Estimated by a model fitted to DFT

- SiC (P63mc), Zr substituting Si and migrating via a Si vacancy [-2], 4H: estimated r2SCAN migration barrier 3.58 eV